| formula | space group | method | bulk/shear modulus ratio |
|---|---|---|---|
| Rb2ZnCrF8 | Cmmm | ML-r2SCAN+U | 2.27 |
| La4AgGe4Rh3 | P1 | ML-r2SCAN meta-GGA | 2.52 |
| Y4In6Si3PtRh4 | P2/m | ML-r2SCAN meta-GGA | 2.18 |
| CaMn5Al7 | Imm2 | ML-r2SCAN meta-GGA | 1.196 |
| Sn4Sb2InSe | Fmm2 | ML-r2SCAN+rVV10 | 2.42 |
| Y4Ni3P5 | C2/m | ML-r2SCAN meta-GGA | 1.73 |
| Ba4Te5 | P-3m1 | ML-r2SCAN+rVV10 | 2.12 |
| LaIr3Zn2 | P6/mmm | ML-r2SCAN meta-GGA | 2.43 |
| Eu3AuS | P4/mbm | ML-r2SCAN meta-GGA | 2.23 |
| La3FeTl | Pm-3m | ML-r2SCAN meta-GGA | 1.93 |
| Y2Co5B4 | C2/m | ML-r2SCAN meta-GGA | 1.70 |
| SrBi | Cmcm | ML-r2SCAN meta-GGA | 1.69 |
| TaCrGe | P-62m | ML-r2SCAN meta-GGA | 1.80 |
| BaSr21La3Zn2GaRu | I4mm | ML-r2SCAN meta-GGA | 1.70 |
| YbRuAl | Pnma | ML-r2SCAN meta-GGA | 2.68 |
| CoAg8Sn8Sb7 | P4/mmm | ML-r2SCAN meta-GGA | 3.79 |
| Ba2Pd6SnP | R-3m | ML-r2SCAN meta-GGA | 3.91 |
| Y2GaGe6BiP | P4/mmm | ML-r2SCAN meta-GGA | 2.41 |
| La2Au4AgGe3 | P-4m2 | ML-r2SCAN meta-GGA | 3.60 |
| NbPt5 | Cmmm | ML-r2SCAN meta-GGA | 3.09 |
| RhPdZnGa | P4mm | ML-r2SCAN meta-GGA | 3.10 |
| ErSc3AsS3 | P-3m1 | ML-r2SCAN meta-GGA | 1.64 |
| LiHoSn | P63mc | ML-r2SCAN meta-GGA | 1.225 |
| Ti7Al7InSnCN7 | R3m | ML-r2SCAN meta-GGA | 1.67 |
| Ba2Pd3Sn5 | Ibam | ML-r2SCAN meta-GGA | 2.45 |
| Ti2Co2IrPtZn2 | P-4m2 | ML-r2SCAN meta-GGA | 2.62 |
| TiRuO4 | Pmn21 | ML-r2SCAN+U | 2.33 |
| Zr20Ga3Cu3Si2Rh2 | P-4 | ML-r2SCAN meta-GGA | 2.69 |
| Sr2VN3 | C2/c | ML-r2SCAN meta-GGA | 2.01 |
| Ba2Pd3NiGa4 | P-4m2 | ML-r2SCAN meta-GGA | 5.00 |
| ZrCa9Al2 | P4/mmm | ML-r2SCAN meta-GGA | 1.61 |
| TiPdPt2 | P4/mmm | ML-r2SCAN meta-GGA | 2.11 |